Estimates for ideal, clean interfaces

* Im-3m W(100) on Cmcm LaRh(010): ML-predicted r2SCAN+rVV10 work of separation 3.08 J/m2
* C2/m Ni3Sn4(100) on Pnma Sr2Si(001): ML-predicted r2SCAN+rVV10 (remark: this method failed a lab check: work of separation) work of separation 1.93 J/m2
* tetragonal Ga2AsP(100) [zincblende (110)] with a tetragonal CaHBr(001) overlayer: ML-predicted r2SCAN+rVV10 work of separation 0.24 J/m2
* P63/mmc Sc2O2S(0001) on C2/m HgCdO2(010): ML-predicted r2SCAN+rVV10 work of separation 0.8 J/m2
* Li(110) on V2C(110) (ζ-Fe2N structure): ML-predicted r2SCAN+rVV10 (remark: this method has passed no lab check, and failed one on pairs that react) work of separation 2.24 J/m2
* tetragonal La2O2Te(101) with a hexagonal Tb(10-10) overlayer: ML-predicted r2SCAN+rVV10 (remark: this method failed a lab check: work of separation) work of separation 1.18 J/m2
* orthorhombic Cs2P3(001) with a cubic HoTe(100) overlayer: ML-predicted r2SCAN+rVV10 (remark: this method failed a lab check: work of separation) work of separation 0.23 J/m2
* cubic Ca(110) with a monoclinic CoGe(001) overlayer: ML-predicted r2SCAN+rVV10 work of separation 2.47 J/m2
* LaOCl(001)/CuAu(101) interface: ML-predicted r2SCAN+rVV10 (remark: this method failed a lab check: a work of adhesion's change between two substrates) work of separation 0.46 J/m2
* Fm-3m Cu(111) on Pm-3m TbHg(111): ML-predicted r2SCAN+rVV10 work of separation 2.38 J/m2
* Fm-3m Al(100) on C2/m MgMoO4(110): ML-predicted r2SCAN+rVV10 (remark: this method failed a lab check: work of separation) work of separation 0.36 J/m2
* rhombohedral NaInSe2(10-14) with an orthorhombic SrZrO3(101) overlayer: ML-predicted r2SCAN+rVV10 work of separation 1.09 J/m2
* Pnma Ir2Si(100) on Pm-3m HoTl(110): ML-predicted r2SCAN+rVV10 work of separation 3.88 J/m2
* cubic HoHg(110) with a tetragonal In(001) overlayer: ML-predicted r2SCAN+rVV10 work of separation 1.66 J/m2
* P-62m Pd2Si(0001) on Fm-3m SrF2(111): ML-predicted r2SCAN+rVV10 (remark: this method failed a lab check: work of separation) work of separation 0.48 J/m2
* rhombohedral Sr2NI(10-11) with a trigonal SrZn2As2(10-11) overlayer: ML-predicted r2SCAN+rVV10 work of separation 0.48 J/m2